Output of a DFT surrogate for known or invented materials

an ML model of a learned potential gives amorphous Si45La29Y26 oxide a mass per unit volume of 4.43 g cm⁻³.